Estimates for ideal, clean interfaces

Formula	Method	Work per unit area to separate the interface into two free surfaces [J m⁻²]
Im-3m Na(110) on R32 Ni3Se2(11-20)	ML-estimated r2SCAN+rVV10	1.43